Surrogate-model predictions for real and hypothetical materials

Calculations on RbAgSc2V4O14 [Pc] with ML-HSE06 hybrid DFT yield a formation energy from the elements of -2.60 eV atom⁻¹.
With ML-r2SCAN+U, we obtain for Mn2TiF8 [C2/m] an effective hole mass of 11.6 m_e.
With ML-r2SCAN+U, we obtain for YW2MoO8 [P2/c] a G-modulus of 61 GPa.
Calculations on CaBiMgTaO6 [Pc] with ML-r2SCAN meta-GGA yield a static k value of 38.1.
With ML-r2SCAN meta-GGA, we obtain for Hf2Co3(010) surface [Cmce] an E_surf of 2.21 J/m2.
Calculations on TaAl3 on 3C-SiC(110) with ML-r2SCAN with HSE06 band edges (remark: this method failed a lab check) yield an E_c − E_F at the interface of 0.64 eV.
With ML-r2SCAN with hybrid band edges, we obtain for an a-Zr0.9Hf0.1O2 gate dielectric on MoTe2 monolayer (remark: a learned potential made the glass; this method failed a lab check) a conduction band discontinuity (Zr0.9Hf0.1O2 relative to MoTe2) of 1.34 eV.
Calculations on InNbO4(010) covered by Cu2O(110) with ML-r2SCAN+rVV10 with HSE06 band edges yield a VBM of Cu2O relative to InNbO4 of 2.74 eV.
Calculations on Na2ScGaBr6 [R3] with ML-r2SCAN+rVV10 yield an effective hole mass of 1.84 m_e.
Calculations on Au_i migration in AuIrGa2 [P2_1/c] (path: the easiest) with ML-HSE06 on a learned potential's paths yield a migration barrier E_m of 0.54 eV.
With ML-r2SCAN meta-GGA, we obtain for non-crystalline Si0.62Ca0.38O0.71N0.61 (remark: a learned potential made the glass) a static relative permittivity of 10.1.
With ML-r2SCAN meta-GGA, we obtain for Ir on CdZnTe2(001) an interfacial energy of 1.42 J/m2.